Estimates for ideal, clean interfaces

With ML-r²SCAN+rVV10, we obtain for Pmn21 Cu2MgSiS4(010) on Cmcm CsCuO(110) a work of separation of 0.32 J/m².
Calculations on hexagonal Nb2AlC (0001) grown on rhombohedral B6P (0001) with ML-r²SCAN+rVV10 (remark: this method failed a lab check: work of separation) yield a work of separation of 5.55 J/m².
Calculations on I-4 Ni3P(100) on P21/c Co2Al9(001) with ML-r²SCAN+rVV10 yield a work of separation of 3.43 J/m².
With ML-r²SCAN+rVV10, we obtain for Au (111) in contact with rock salt-structured BaO (110) (remark: this method failed a lab check: a work of adhesion's change between two substrates) a work of separation of 0.85 J/m².
With ML-r²SCAN+rVV10, we obtain for hexagonal MnSb (10-10) grown on tetragonal Ta2B (001) a work of separation of 3.09 J/m².
Calculations on orthorhombic PtSi (011) grown on η′-Cu6Sn5 (001) with ML-r²SCAN+rVV10 yield a work of separation of 2.07 J/m².
Calculations on Cmcm ScSi(010) on R-3m MoB2(10-14) with ML-r²SCAN+rVV10 yield a work of separation of 2.51 J/m².
Calculations on P63/mmc TaS2(0001) on Pm-3m NbIr3(111) with ML-r²SCAN+rVV10 yield a work of separation of 2.45 J/m².